Machine-learning estimates for possibly hypothetical materials (not first-principles results)

CsAsS2 (#148) by ML-r2SCAN+rVV10 → shear modulus G 6.8 GPa
Cr9S3I7Cl14 (R3m) by ML-DFT (r2SCAN) → heat of formation -1.16 eV/atom
In(101) on PtCoO2(11−20) (delafossite structure) by ML-r2SCAN+rVV10 (remark: this method failed a lab check) → work of separation W_sep 1.97 J/m2
single-layer PbI2 supported on Pt(100) by ML-r2SCAN+rVV10 with HSE06 band edges (remark: this method failed a lab check) → n-type Schottky barrier height 0.93 eV
ordered Cs0.4Na0.6Cl (#5), (100) surface by ML-r2SCAN+rVV10 → surface energy σ 0.29 J/m2
U6Si3Ni6B (#65) by ML-DFT (r2SCAN) → average linear thermal expansion coefficient at 300 K 10.2 10⁻⁶/K
HfNiGe2 (P2/m) by ML-DFT (r2SCAN) → bulk modulus B 141 GPa
Cu(001) in contact with CaSnO3(001) by ML-r2SCAN+rVV10 (remark: this method failed a lab check) → work of separation W_sep 1.57 J/m2